Values estimated by a neural network for materials that may not exist (not calculations):

With ML-HSE06 with spin–orbit coupling, we obtain for the interface of AlAs₀.₃₁₂₅P₀.₆₈₇₅ with AlAs₀.₇₅Sb₀.₂₅ on GaAs(001) an estimated first layer's gap of 1.87 eV. Calculations on Al0.9375Ga0.0625As/AlAs0.125Sb0.875 on InAs(001) with ML-HSE06 with spin–orbit coupling yield an estimated first layer's gap of 1.09 eV. Calculations on AlAs0.75P0.25/Al0.9375Ga0.0625As0.9375P0.0625 on Si0.96Ge0.04(110) with ML-HSE06 with spin–orbit coupling yield an estimated first layer's gap of 1.47 eV. With ML-HSE06 with spin–orbit coupling, we obtain for the interface of In₀.₁₈₇₅Ga₀.₈₁₂₅As₀.₆₈₇₅P₀.₃₁₂₅ with MgS on AlAs₀.₆₂₅P₀.₃₇₅(001) an estimated first layer's gap of 1.49 eV. With ML-HSE06 with spin–orbit coupling, we obtain for GaAs0.125Sb0.875/GaAs0.4375P0.5625 on In0.4375Ga0.5625As(001) an estimated first layer's gap of 0.65 eV. Calculations on the interface of InAs₀.₁₈₇₅P₀.₈₁₂₅ with In₀.₅Al₀.₅As₀.₈₁₂₅P₀.₁₈₇₅ on GaAs₀.₈₁₂₅Sb₀.₁₈₇₅(001) with ML-HSE06 with spin–orbit coupling yield an estimated first layer's gap of 1.19 eV. Calculations on the interface of InAs with In₀.₁₂₅Al₀.₆₂₅Ga₀.₂₅As₀.₅Sb₀.₅ on In₀.₃₁₂₅Ga₀.₆₈₇₅Sb(001) with ML-HSE06 with spin–orbit coupling yield an estimated first layer's gap of 0.162 eV. With ML-HSE06 with spin–orbit coupling, we obtain for Al0.0625Ga0.9375As0.5625Sb0.4375/AlP0.125Sb0.875 on InAs(001) an estimated first layer's gap of 0.366 eV. Calculations on the interface of Al₀.₀₆₂₅Ga₀.₉₃₇₅As₀.₅₆₂₅Sb₀.₄₃₇₅ with Al₀.₈₁₂₅Ga₀.₁₈₇₅Sb on In₀.₃₇₅Al₀.₆₂₅As(001) with ML-HSE06 with spin–orbit coupling yield an estimated first layer's gap of 0.85 eV. Calculations on the interface of GaAs₀.₂₅Sb₀.₇₅ with Al₀.₁₈₇₅Ga₀.₈₁₂₅P₀.₅Sb₀.₅ on GaAs(110) with ML-HSE06 with spin–orbit coupling yield an estimated first layer's gap of 0.451 eV. With ML-HSE06 with spin–orbit coupling, we obtain for the interface of In₀.₁₈₇₅Al₀.₈₁₂₅As₀.₅P₀.₅ with CdSe on InP(001) an estimated first layer's gap of 1.69 eV. With ML-HSE06 with spin–orbit coupling, we obtain for the interface of In₀.₅₆₂₅Ga₀.₄₃₇₅As₀.₅₆₂₅P₀.₄₃₇₅ with MgS on GaAs(001) an estimated first layer's gap of 1.19 eV. Calculations on the interface of In₀.₃₇₅Ga₀.₆₂₅P₀.₁₂₅Sb₀.₈₇₅ with AlAs₀.₁₂₅Sb₀.₈₇₅ on GaSb(001) with ML-HSE06 with spin–orbit coupling yield an estimated first layer's gap of 0.389 eV. Calculations on the interface of In₀.₆₂₅Al₀.₂₅Ga₀.₁₂₅As with In₀.₆₈₇₅Al₀.₁₂₅Ga₀.₁₈₇₅P on Zn₀.₂₅Cd₀.₇₅Se(001) with ML-HSE06 with spin–orbit coupling yield an estimated first layer's gap of 0.86 eV. Calculations on the interface of Al₀.₆₈₇₅Ga₀.₃₁₂₅As₀.₆₈₇₅P₀.₃₁₂₅ with In₀.₂₅Ga₀.₇₅As on GaAs(110) with ML-HSE06 with spin–orbit coupling yield an estimated first layer's gap of 1.97 eV. Calculations on the interface of In₀.₀₆₂₅Al₀.₀₆₂₅Ga₀.₈₇₅P with In₀.₉₃₇₅Al₀.₀₆₂₅P on InP(001) with ML-HSE06 with spin–orbit coupling yield an estimated first layer's gap of 0.85 eV. With ML-HSE06 with spin–orbit coupling, we obtain for the interface of In₀.₅Al₀.₁₈₇₅Ga₀.₃₁₂₅As with InAs on GaSb(001) an estimated first layer's gap of 0.448 eV. With ML-HSE06 with spin–orbit coupling, we obtain for the interface of In₀.₁₈₇₅Al₀.₆₈₇₅Ga₀.₁₂₅N with In₀.₃₇₅Al₀.₆₂₅N on GaN(101̄0) an estimated first layer's gap of 3.71 eV. Calculations on the interface of In₀.₄₃₇₅Ga₀.₅₆₂₅As with MgSe₀.₉₃₇₅Te₀.₀₆₂₅ on In₀.₈₁₂₅Ga₀.₁₈₇₅P(001) with ML-HSE06 with spin–orbit coupling yield an estimated first layer's gap of 0.73 eV. With ML-HSE06 with spin–orbit coupling, we obtain for the interface of InAs with In₀.₃₇₅Al₀.₆₂₅As₀.₅₆₂₅Sb₀.₄₃₇₅ on In₀.₇₅Al₀.₂₅As(001) an estimated first layer's gap of 0.319 eV. Calculations on In0.875Al0.125P/In0.125Al0.3125Ga0.5625As0.5625Sb0.4375 on AlP(001) with ML-HSE06 with spin–orbit coupling yield an estimated first layer's gap of 1.53 eV. Calculations on the interface of Ge with In₀.₅₆₂₅Al₀.₄₃₇₅As₀.₄₃₇₅P₀.₅₆₂₅ on In₀.₂₅Ga₀.₇₅As(001) with ML-HSE06 with spin–orbit coupling yield an estimated first layer's gap of 0.517 eV. With ML-HSE06 with spin–orbit coupling, we obtain for the interface of Al₀.₅₆₂₅Ga₀.₄₃₇₅As₀.₆₈₇₅Sb₀.₃₁₂₅ with Al₀.₇₅Ga₀.₂₅Sb on InP(001) an estimated first layer's gap of 1.42 eV. With ML-HSE06 with spin–orbit coupling, we obtain for Al0.75Ga0.25N/Mg0.25Cd0.125Zn0.625O on GaN(10−10) an estimated first layer's gap of 4.04 eV.